Formula, Symmetry, Case, Functional, Remark, Result
GaVMo3S8, R3m, S vacancy, ML-r²SCAN with HSE06 band edges, further charges may be stable, (0/−) acceptor level above the valence band 0.9 eV
hexagonal Mg9Sc10N16, P63mc, -, ML-r²SCAN, -, predicted E_gap 1.3 eV
"amorphous silicon lanthanum oxynitride (La/(Si+La) = 0.44, N/(N+O) = 0.24)", -, -, ML-r²SCAN, a learned potential made the glass, formation energy per atom -2.8 eV per atom
Ag(111)/1L-antimonene junction, -, -, ML-r²SCAN+rVV10 with HSE06 band edges, this method failed a lab check, n-type Schottky barrier height 0.6 eV
"InP/In0.3125Ga0.6875As0.125Sb0.875, pseudomorphic on InP(001)", -, -, ML-HSE06 + spin-orbit coupling, this method failed a lab check, valence band offset ΔEv (positive if lower in In0.3125Ga0.6875As0.125Sb0.875) -1.3 eV
triclinic Rb2Fe(SO4)2·2H2O, P-1, -, ML-HSE, -, electronic contribution to the dielectric constant 2.4
monoclinic NbTa2Li6O9, C2/c, "vacancy-mediated lithium self-diffusion, ion charge: 2, path: the easiest", ML-r²SCAN+rVV10 on a learned potential's paths, -, activation barrier for hopping 0.7 eV
orthorhombic AlZnAsS, Pca21, -, ML-r²SCAN, -, predicted E_gap 2.4 eV
tetragonal KHF2, I4/mcm, "barium-for-potassium substitution (Ba_K), at the allowed chemical potentials that minimize its formation energy", ML-r²SCAN with HSE06 band edges, further charges may be stable, defect formation energy with EF halfway between the VBM and CBM 0.4 eV
hexagonal NiSb(10-10) on a rhombohedral Y6WO12(11-20) substrate, -, -, ML-r²SCAN+rVV10 with HSE06 band edges, this method failed a lab check, n-type Schottky barrier height 2.0 eV
hexagonal Co12K2P7, P-6, "neutral phosphorus monovacancy (V_P), P-rich limit", ML-r²SCAN, -, defect formation enthalpy ΔHf 2.8 eV
La16ZnNi7Ru8O48, P-1, -, ML-r²SCAN+U, -, ΔEf -2.6 eV per atom
Se in Ag at 400 K, -, -, ML-r²SCAN, -, intergranular segregation free energy -0.4 eV
hexagonal TaGe2(21-31) surface, P6222, -, an ML model of the study of adsorption in HSE06+D4 (starting from r²SCAN's structures), -, Cl adsorption energy (HSE06+D4) -1.8 eV
Sc3In3VO8, R3, at 300 K, ML-r²SCAN+rVV10, -, isotopically pure κph 5 W m-1 K-1
tetragonal BiAgF4, I41/a, -, ML-r²SCAN+rVV10, -, predicted E_gap 3.5 eV
amorphous As66Te30Se4, -, -, ML-r²SCAN+D3, a learned potential made the glass, formation energy per atom 0.1 eV per atom
"Ba0.5Pb0.5Hf0.25Sn0.75O3/KNbO3, pseudomorphic on LaScO3(001)", -, -, an ML model of a dielectric-dependent hybrid + spin-orbit coupling, this method failed a lab check, conduction band offset ΔEc (positive if lower in Ba0.5Pb0.5Hf0.25Sn0.75O3) -1.5 eV
"cubic Ge(100) covered by cubic MgAl2O4(110), coincidence cell 2", -, -, ML-r²SCAN+rVV10 with HSE06 band edges, -, valence band offset ΔEv (positive if lower in Ge) -4.3 eV
tetragonal Rh(110) surface, I4/mmm, -, ML-r²SCAN+rVV10, -, vacuum work function 4.8 eV
PdBi2/1L-phosphorene junction, -, -, ML-r²SCAN+rVV10 with HSE06 band edges, this method failed a lab check, n-type Schottky barrier height 0.3 eV
cubic CoNdSi, Im-3m, -, ML-r²SCAN, -, bulk modulus B0 82 GPa
Al(001) on Hf-ended SrHfO3(101) (orthorhombic perovskite structure), -, -, ML-r²SCAN+rVV10 with HSE06 band edges, -, n-type Schottky barrier height 1.9 eV
monoclinic Ni3Y2O8, C2/m, -, ML-r²SCAN+U+rVV10, -, shear modulus of elasticity 68 GPa
crystalline Nb3Ru on an a-Al2O3 substrate, -, -, ML-r²SCAN, a learned potential made the glass, rigid work of separation 2.9 J m-2
amorphous Al0.62Y0.33Hf0.05O1.525, -, -, ML-r²SCAN+rVV10, a learned potential made the glass, formation energy per atom -3.5 eV per atom
"amorphous silicon lanthanum aluminum oxynitride (La/(Si+La+Al) = 0.13, Al/(Si+La+Al) = 0.06, N/(N+O) = 0.37)", -, -, ML-r²SCAN, a learned potential made the glass, predicted energy gap including band tails 3.3 eV
"In0.0625Al0.625Ga0.3125P/AlGaAs (Al content 56.25%), pseudomorphic on In0.0625Al0.9375P(001)", -, -, ML-HSE06 + spin-orbit coupling, this method failed a lab check, conduction band offset ΔEc (positive if lower in In0.0625Al0.625Ga0.3125P) 0.2 eV
triclinic C20H17GeN, P-1, -, ML-r²SCAN+rVV10, -, predicted E_gap 2.9 eV
hexagonal Bi3WO9B, P63, -, ML-r²SCAN and HSE06, -, electronic contribution to the dielectric constant 5.0
monoclinic Y2CaS4, C2/m, "carbon-for-sulfur substitution (C_S), at the allowed chemical potentials that minimize its formation energy", ML-r²SCAN+rVV10 with HSE06 band edges, further charges may be stable, defect formation energy with EF halfway between the VBM and CBM 3.6 eV
trigonal CoTaSiO6(0001) surface, P-3, from the bulk band edges, ML-HSE, -, VBM depth below vacuum 10.0 eV